Estimated by a model fitted to DFT

| compound | theory | remark | work of separation [J/m²] |
|---|---|---|---|
| CoSi2(110) with a ZrRu(110) overlayer | ML-estimated r2SCAN+rVV10 | - | 4.05 |
| TiSi2(010) [Fddd] with a Nb3Sn(111) overlayer | ML-estimated r2SCAN+rVV10 | - | 3.68 |
| NbB2(11-20) with a VB2(10-11) overlayer | ML-estimated r2SCAN+rVV10 | - | 3.55 |
| CaZn2P2(0001) with a NbAs(101) overlayer | ML-estimated r2SCAN+rVV10 | this method failed a lab check: work of separation | 1.22 |
| I4/mmm In(101) on R-3c ScBO3(10-14) | ML-estimated r2SCAN+rVV10 | this method failed a lab check: work of separation | 0.41 |
| P63/mmc SrIn2P2(0001) on Cmm2 V2MoO8(010) | ML-estimated r2SCAN+rVV10 | - | 1.8 |
| Ce(111) on W-ended WC(0001) (tungsten carbide structure) | ML-estimated r2SCAN+rVV10 | this method has passed no lab check, and failed one on pairs that react | 3.58 |
| CoAl(110) on AlF3(11−20) (rhombohedral trifluoride structure) | ML-estimated r2SCAN+rVV10 | this method failed a lab check: a work of adhesion's change between two substrates | 0.46 |
| Ti2GaN(10-10) with a MgPd(100) overlayer | ML-estimated r2SCAN+rVV10 | - | 2.11 |
| Co2MnSi(110) with a Pd3B(001) overlayer | ML-estimated r2SCAN+rVV10 | - | 3.75 |
| Ti3Al(0001) with a Ho(0001) overlayer | ML-estimated r2SCAN+rVV10 | - | 2.94 |
| Ag(111)/MgF2(110) interface | ML-estimated r2SCAN+rVV10 | this method failed a lab check: a work of adhesion's change between two substrates | 0.49 |
| ferroelectric orthorhombic ZrO2(110) with a Ba2HfS4(001) overlayer | ML-estimated r2SCAN+rVV10 | - | 1.36 |
| TiO2(101) [P4_2/mnm] with a ScPt(110) overlayer | ML-estimated r2SCAN+rVV10 | this method failed a lab check: work of separation | 2.34 |
| LaTe(100) with a ZrS(001) overlayer | ML-estimated r2SCAN+rVV10 | - | 0.77 |
| MnAs(10-10) with a TaRu(101) overlayer | ML-estimated r2SCAN+rVV10 | - | 2.78 |
| PdCoO2(01-12) with a NbB(111) overlayer | ML-estimated r2SCAN+rVV10 | - | 3.14 |
| fcc Co(111) with a Bi4Se3(0001) overlayer | ML-estimated r2SCAN+rVV10 | - | 1.42 |
| BaCl2(001) with a RuO2(100) overlayer | ML-estimated r2SCAN+rVV10 | this method failed a lab check: work of separation | 0.53 |
| KAlF4(001) with an AlN(10-10) overlayer | ML-estimated r2SCAN+rVV10 | - | 0.38 |
| Fm-3m Ag(100) on Pm-3m Ti3InN(110) | ML-estimated r2SCAN+rVV10 | - | 2.98 |
| P4/mmm TiAl(001) on Pm-3m NdHg(110) | ML-estimated r2SCAN+rVV10 | - | 2.76 |
| CaCl2(100) with a Ni3P(110) overlayer | ML-estimated r2SCAN+rVV10 | this method failed a lab check: work of separation | 0.57 |
| Tl(10-10) with an Er(0001) overlayer | ML-estimated r2SCAN+rVV10 | - | 1.9 |